Estimates, from a fitted model

# ML-estimated bulk modulus K [GPa]; ML-estimated atomic volume [Å³]; ML-estimated highest optical phonon frequency [cm-1]
BaBrCl = 31.6 31.3 170
CuMnF$_{6}$ = 25.3 11.89 600
SrRuF₆ = 49.6 13.12 630
Cu$_{25}$Bi$_{3}$O$_{18}$ = 91 13.46 650
Rb$_{3}$NdMo$_{3}$O$_{12}$ = 34.2 18.37 950
ZnCo$_{2}$(PO$_{4}$)$_{2}$ = 86 11.56 1200
Sr21Mn4Bi18 = 35.7 35.4 180
Zr$_{1.72}$Ni$_{2}$Sn$_{1.28}$ = 144 16.94 250